Approximate values from a learned model (not simulated directly).

ML-r2SCAN run on NbNi3 contact to CdSe(0001) finished: interface energy = 1.0 J/m²